Estimated by a model fitted to DFT

compound; theory; remark; interface separation energy [J m-2]
hexagonal NbB2(0001)/palmierite-type Sr3V2O8(0001) interface; ML-estimated r²SCAN+rVV10; this method failed a lab check: work of separation; 1.08